These notes report only estimates from a machine-learned model of what the named methods would give, not calculations or measurements. Some random noise has been added.

In surrogate HSE06, the incremental binding energy (separate cluster and interstitial minus the combined complex, all neutral) associated with a single Al3V defect in Si (Fd-3m) with one Ag atom in an interstitial position attached is 3.4 eV.
Surrogate r2SCAN | an extra N atom between lattice sites at an interface site in the Cr (bcc)/Si(001) stack (remark: an idealized interface) | solute segregation energy (energy with the dopant at its preferred interface site less that with it in the semiconductor) | -1.21 eV
Surrogate HSE06 | a vacancy on the Si sublattice paired with Sr substituting for Si at nearest-neighbour distance in HfSiO4 | neutral-state binding energy | about 1.0 eV
The predicted relaxed adhesion energy (work per area to split the interface, minimized over which surface keeps the impurity) for Ru(0001) on IrSi(011) (MnP structure) with H at 7.0 atoms per nm² between them (remark: not checked against measurements), using surrogate r2SCAN, is about 2.41 J/m².
For the Hf5Si3/Ge(110) heterointerface hosting Sb on the Ge sublattice (remark: an idealized interface), the segregation energy (best interface site versus semiconductor bulk, negative values favour pile-up) at the surrogate r2SCAN level of theory is about -1.00 eV.
If you need the relaxed work of separation (impurity left on the energetically preferred surface) for the Ru(0001)/quartz-type GeO2(0001) interface after the addition of F at an areal density of 9.5 nm^-2 (remark: this method failed a lab check: a work of adhesion's change between two substrates), surrogate r2SCAN+rVV10 gives about 0.62 J/m².
Surrogate HSE06 | the Ti_i defect in the first coordination shell of an extra Co atom between lattice sites in Al2O3 (R-3c) (remark: all defects neutral) | pairwise binding energy | 1.3 eV
For substitutional Se at an interface site in the PtSn4/SiGe(001) stack (remark: an idealized interface), the surrogate r2SCAN dopant segregation energy (best interface site relative to the semiconductor interior, negative if the interface is preferred) is -2.0 eV.
The surrogate HSE06 value of the binding energy (cost of moving the two defects far apart, all species neutral) for Zn at an interstitial site and one F atom in place of a host O atom in adjacent positions in the anatase TiO2 lattice is about -0.2 eV.
The surrogate r2SCAN number for the energy of segregation (dopant at the optimal interface site minus dopant in the semiconductor) of Zn at a site normally held by Si at the ScGe (CrB type)/Si(110) interface (remark: an idealized interface) is -1.9 eV.
Modelling Cr substituting for Si directly beside one S atom in an interstitial position in SiGe (F-43m) with surrogate HSE06, one finds that the pair dissociation energy (energy needed to split the neutral pair into isolated neutral defects) is 1.9 eV.
The short answer is that the surrogate HSE06 pairwise binding energy for substitutional Mg on the Si site next to Ta on the Si sublattice in SiGe, ordered as zinc blende (the real alloy is random) (remark: all defects neutral) is 1.26 eV.
Evaluating the defect-pair binding energy (all species neutral, positive for attraction) for P on a host lattice site immediately neighbouring a single Br atom replacing Ge in Ge (Fd-3m) with surrogate HSE06 gives 1.27 eV.
Evaluating the impurity-modified work of separation for the Rh(111)/LiTaO3(10-10) (lithium niobate structure) boundary decorated with a sheet density of 9.9e14 P atoms per cm² (remark: this method failed a lab check: a work of adhesion's change between two substrates) with surrogate r2SCAN+rVV10 gives about 0.5 J/m2.
Estimated relaxed film-substrate work of separation for Ir(111) bonded to K2NiF4-type Sr2TiO4(001) with S impurities at 4.7e14 cm⁻² in between (remark: not checked against measurements) (surrogate r2SCAN): 0.3 J/m².
